A fitted model's guesses for possibly hypothetical materials

Crystal	Functional	Remark	ΔVt [V]
amorphous SiO$_2$/HfO$_2$ gate stack with 50% Lu–50% Yb oxide dipole layer	ML-r²SCAN	a learned potential made the glass; this method failed a lab check; the HfO2 is largely crystalline	-0.262